Estimated by a model fitted to DFT

trigonal Ta2C(01-11) deposited on cubic MgAg(110) by ML-estimated r²SCAN+rVV10 => work of separation 2.39 J/m²
Cu(111)–CeO2(111) interface by ML-estimated r²SCAN+rVV10 (remark: this method failed a lab check: a work of adhesion's change between two substrates) => work of separation 1.4 J/m²